Compound, Space group, Theory, Remark, Result
SnAs₃P₃Pb, "Pm, monoclinic", ML-r2SCAN, -, single-crystal elastic constant C13 16 GPa
VCrO₄, "P1̄, triclinic", ML-r2SCAN+U, -, mean phonon frequency 424 cm-1
PbCu2F8, I422, ML-r2SCAN+SOC, -, VB spin splitting 3.96 meV
Ni₄Ti₃SnSi₄O₂₀, "P1̄, triclinic", ML-r2SCAN shifted to the HSE06 gap, -, predicted absorption threshold measured from the band-gap energy 0.134 eV
melt-quenched amorphous Nb₀.₅₉Si₀.₂₉Bi₀.₁₂O₂.₂₃₅, -, ML-r2SCAN+rVV10, a learned potential made the glass, mean bond length 1.912 angstrom
Li3Fe4In2, P-1, ML-r2SCAN, -, mean imaginary part of the interband dielectric function from 800 to 2500 nm 32.9
CaHf₄MgAl₆, "P6₃/mmc, hexagonal", ML-r2SCAN, -, θ_Debye 403 K
FeIn₁₇Ir₆O₃₆, "P1, triclinic", ML-r2SCAN, -, energy of cohesion 4.69 eV atom⁻¹